Estimated by a model fitted to DFT

compound; case; theory; remark; thermodynamic 0/-1 level above the valence band [eV]
polar orthorhombic HfO2; Ag on Hf's site next to interstitial Mn; ML-estimated HSE06; shallow levels aren't counted; 2.93